Estimated by a model fitted to DFT

Compound & Space group & Case & Method & Remark & Result \\
\hline
β-Ga2O3 & - & substitutional In on the Ga site and O occupying one Ga site side by side & surrogate HSE06 & shallow levels aren't counted & transition level below conduction band (-1/-2) 0.29 eV \\
wurtzite AlN & P63mc & Ag on Al's site next to As on Al's site & ML-estimated HSE06 & shallow levels aren't counted & CBM-referenced depth of ε(+2/+1) 5.36 eV \\
hexagonal GaN & - & nearest-neighbour configuration of Si substituting for N and a single Mg atom replacing Ga & ML-estimated HSE06 & shallow levels aren't counted & CBM-referenced depth of ε(+2/0) 2.12 eV \\